(120)-oriented Ra2FeO4 surface (P2/c, no. 13), from the bulk band edges / ML-r2SCAN+U / valence band maximum below the vacuum level: 4.10 eV
(111)-oriented CaLa2ZrSe6 surface (C2/m, no. 12), from the bulk band edges / ML-HSE / valence band maximum below the vacuum level: 5.81 eV
(011)-oriented WTeO4 surface (Pnma, no. 62), from the bulk band edges / ML-HSE / valence band maximum below the vacuum level: 6.97 eV
(101)-oriented SrAl2As3P surface (I41/acd, no. 142), from the bulk band edges / ML-HSE / valence band maximum below the vacuum level: 4.68 eV
(110)-oriented LiAlB6 surface (Cmce, no. 64), from the bulk band edges / ML-HSE / valence band maximum below the vacuum level: 4.43 eV
(001)-oriented Li3MgNbO5 surface (P-1, no. 2), from the bulk band edges / ML-r²SCAN / valence band maximum below the vacuum level: 5.77 eV
CrCl3 (chromium(III) chloride) (R-3, no. 148), (0001) surface plane, from the bulk band edges / ML-r2SCAN+U+rVV10 / valence band maximum below the vacuum level: 7.81 eV
Ti3N4 (C2/m), (11-1) surface, from the bulk band edges / ML-HSE / valence band maximum below the vacuum level: 5.96 eV